Machine-learning estimates, not calculations

Q: What does ML-estimated HSE give for the Ge-Ba pair (GeAl–BaAl) in alpha-Al2O3 (R-3c)?
A: The pair binding energy for n-type limit, E_F = E_c (> 0 is attractive) is -0.49 eV.